Machine-learning estimates, not calculations

crystal & theory & remark & W$_{sep}$ [J/m²] \\
\hline
Ga$_{2}$O$_{3}$(11$\bar{2}$0) (corundum type) covered by Mo(110) & estimated r2SCAN+rVV10 & this method failed a lab check: a work of adhesion's change between two substrates & 2.79 \\
Au(100) on top of CoGa$_{3}$(001) & estimated r2SCAN+rVV10 & - & 2.68 \\
bcc W(110) on top of Nb$_{3}$Ge(100) & estimated r2SCAN+rVV10 & - & 4.64 \\
trigonal GeO$_{2}$(01$\bar{1}$1) on top of trigonal SiO$_{2}$(01$\bar{1}$1) & estimated r2SCAN+rVV10 & - & 2.51 \\
RbErO$_{2}$(0001) on top of CuInO$_{2}$(01$\bar{1}$2) & estimated r2SCAN+rVV10 & - & 0.56 \\
MgTe$_{2}$(110) on top of InGaAs$_{2}$(100) [zincblende (110)] & estimated r2SCAN+rVV10 & - & 0.66 \\
HfMo$_{2}$(111) on top of MgPSe$_{3}$(0001) & estimated r2SCAN+rVV10 & this method failed a lab check: work of separation & 3.06 \\
Ru$_{7}$B$_{3}$(10$\bar{1}$0) on top of V$_{3}$Ge(100) & estimated r2SCAN+rVV10 & - & 5.62 \\
Fm-3m ZrO2(111) on I4/mmm Ba3In2O6(001) & estimated r2SCAN+rVV10 & - & 0.9 \\
InF$_{3}$(01$\bar{1}$2) on top of monoclinic Ga$_{2}$O$_{3}$(100) & estimated r2SCAN+rVV10 & - & 0.61 \\
Ti$_{2}$GaN(0001) on top of MgAl$_{2}$O$_{4}$(111) & estimated r2SCAN+rVV10 & this method failed a lab check: work of separation & 3.12 \\
Fm-3m ScSe(100) on P63/mmc PtSb(10-10) & estimated r2SCAN+rVV10 & - & 1.13 \\
NbRu(111) on top of Au(111) & estimated r2SCAN+rVV10 & - & 3.47 \\
Mo$_{3}$Ge(100) on top of HoS(100) & estimated r2SCAN+rVV10 & - & 2.03 \\
Cu$_{3}$Al(100) on top of CoAl(110) & estimated r2SCAN+rVV10 & - & 3.81 \\
Ta$_{5}$Si$_{3}$(101) on top of ZrS$_{3}$(001) & estimated r2SCAN+rVV10 & this method failed a lab check: work of separation & 2.87 \\
Pt$_{2}$Te$_{3}$(0001) on top of Hf$_{3}$Al$_{3}$C$_{5}$(0001) & estimated r2SCAN+rVV10 & - & 1.6 \\
P-3m1 PtTe2(0001) on R-3m RbLuS2(0001) & estimated r2SCAN+rVV10 & this method failed a lab check: work of separation & 0.29 \\
Ta-ended TaN(10$\bar{1}$2) (tungsten carbide type) covered by Ce(001) & estimated r2SCAN+rVV10 & this method has passed no lab check, and failed one on pairs that react & 3.09 \\
Pm-3m TbZn(100) on Cmcm TiSi2(021) & estimated r2SCAN+rVV10 & - & 3.15 \\
P6/mmm VB2(10-12) on F-43m BN(100) & estimated r2SCAN+rVV10 & this method failed a lab check: work of separation & 3.2 \\
tetragonal YSi$_{2}$(101) on top of ε-GaSe(0001) & estimated r2SCAN+rVV10 & this method failed a lab check: work of separation & 0.61 \\
SrY$_{2}$O$_{4}$(100) on top of NaLuS$_{2}$(0001) & estimated r2SCAN+rVV10 & - & 0.85 \\
Hf$_{2}$N$_{2}$S(01$\bar{1}$1) on top of SrMg$_{2}$N$_{2}$(10$\bar{1}$1) & estimated r2SCAN+rVV10 & - & 1.36 \\